Estimates, from a fitted model

Columns: ML-estimated Debye characteristic temperature [kelvin]; ML-estimated thermal conductivity [W/m·K]; ML-estimated bulk modulus K [gigapascals]
Bi3DyRh: 160 7.4 78
Sn3Ni2: 280 37 109
Rb2CuAs (Cmcm): 160 1.1 19.6
TiGe: 470 7.8 135
HgSe0.79S0.21: 150 0.70 55
Hf2InSb3: 260 13 83
InSb0.6N0.4: 210 4.3 63
Hf3PC2 (P6_3/mmc): 480 25 209
Mn2FeRh5O11: 390 6.8 190
Pr(O3S)4: 280 1.7 25.2
BiInSe: 150 1.4 29.0
Ba2Pt3: 170 11 79
Fe2.64Ge0.97As0.03Te2: 220 4.8 43.2
Mn3Sn2Te6: 150 1.2 27.9
Cd0.978Fe0.016Co0.0056Ni0.0004CO3: 390 3.5 103
TaSbVMoP: 320 7.5 166